{"formula": "IrSrF₆", "sg": "R3̄", "xc": "ML-r2SCAN", "remark": "without LO-TO splitting", "highest zone-center phonon [cm⁻¹]": 616}
{"formula": "CuTi11O24", "sg": "R-3m", "xc": "ML-r2SCAN+U", "remark": "without LO-TO splitting", "highest zone-center phonon [cm⁻¹]": 826}
{"formula": "SrAl12O19", "sg": "P63mc", "xc": "ML-r2SCAN", "remark": "without LO-TO splitting", "highest zone-center phonon [cm⁻¹]": 933}
{"formula": "SbSe₂F", "sg": "Cc", "xc": "ML-r2SCAN", "remark": "without LO-TO splitting", "highest zone-center phonon [cm⁻¹]": 382}
{"formula": "Si₃H₃MnNaO₆", "sg": "P2₁3", "xc": "ML-r2SCAN+U+rVV10", "remark": "without LO-TO splitting", "highest zone-center phonon [cm⁻¹]": 2344}
{"formula": "Ca₂O₂F₃", "sg": "P3m1", "xc": "ML-r2SCAN", "remark": "without LO-TO splitting", "highest zone-center phonon [cm⁻¹]": 1242}
{"formula": "SnBaSe₅S₅", "sg": "Cmmm", "xc": "ML-r2SCAN+rVV10", "remark": "without LO-TO splitting", "highest zone-center phonon [cm⁻¹]": 411}
{"formula": "AlCr₂", "sg": "I4/mmm", "xc": "ML-r2SCAN", "remark": "without LO-TO splitting", "highest zone-center phonon [cm⁻¹]": 358}
{"formula": "CrYLaBaSbO₉", "sg": "C2", "xc": "ML-r2SCAN", "remark": "without LO-TO splitting", "highest zone-center phonon [cm⁻¹]": 751}
{"formula": "Mo₂Am₂O₇", "sg": "I4₁/a", "xc": "ML-PBEsol+U", "remark": "without LO-TO splitting", "highest zone-center phonon [cm⁻¹]": 671}
{"formula": "Li2NiBi2O6", "sg": "P1", "xc": "ML-PBE0", "remark": "without LO-TO splitting", "highest zone-center phonon [cm⁻¹]": 588}
{"formula": "magnesium cobalt hydride", "sg": "P4/nmm", "xc": "ML-r2SCAN", "remark": "without LO-TO splitting", "highest zone-center phonon [cm⁻¹]": 2007}
{"formula": "NbTl₃S₄", "sg": "I4̄3m", "xc": "ML-r2SCAN+rVV10", "remark": "without LO-TO splitting", "highest zone-center phonon [cm⁻¹]": 432}
{"formula": "Co₂SrGe₂", "sg": "I4/mmm", "xc": "ML-r2SCAN", "remark": "without LO-TO splitting", "highest zone-center phonon [cm⁻¹]": 271}
{"formula": "Fe₂In₂NaKO₇", "sg": "P3̄1m", "xc": "ML-r2SCAN+U", "remark": "without LO-TO splitting", "highest zone-center phonon [cm⁻¹]": 679}
{"formula": "WCdSr₂O₆", "sg": "Fm3̄m", "xc": "ML-r2SCAN", "remark": "without LO-TO splitting", "highest zone-center phonon [cm⁻¹]": 864}
{"formula": "Cu₃In₂AlSe₃F₃", "sg": "C2/m", "xc": "ML-r2SCAN+rVV10", "remark": "without LO-TO splitting", "highest zone-center phonon [cm⁻¹]": 525}
{"formula": "LiScP₂O₆", "sg": "R3", "xc": "ML-r2SCAN+U", "remark": "without LO-TO splitting", "highest zone-center phonon [cm⁻¹]": 1119}
{"formula": "Ta₂Sr₄O₉", "sg": "P6₃/m", "xc": "ML-r2SCAN", "remark": "without LO-TO splitting", "highest zone-center phonon [cm⁻¹]": 821}
{"formula": "Li2GeOS2", "sg": "Cmc21", "xc": "ML-PBE0", "remark": "without LO-TO splitting", "highest zone-center phonon [cm⁻¹]": 731}
{"formula": "Au₃Ag₉Ga₂ZnS₁₀", "sg": "R3̄", "xc": "ML-r2SCAN+rVV10", "remark": "without LO-TO splitting", "highest zone-center phonon [cm⁻¹]": 384}
{"formula": "Cs3YTe3", "sg": "C2/m", "xc": "ML-r2SCAN+rVV10", "remark": "without LO-TO splitting", "highest zone-center phonon [cm⁻¹]": 188}
{"formula": "NiB₈", "sg": "R3̄m", "xc": "ML-r2SCAN", "remark": "without LO-TO splitting", "highest zone-center phonon [cm⁻¹]": 1089}
{"formula": "TiHfAg₂O₅", "sg": "Cmcm", "xc": "ML-r2SCAN+U", "remark": "without LO-TO splitting", "highest zone-center phonon [cm⁻¹]": 801}